# ML estimates for known or invented materials

- Ti3Co on amorphous ZrO2: ML-r2SCAN meta-GGA (remark: a learned potential made the glass) unrelaxed work of separation 4.21 J/m²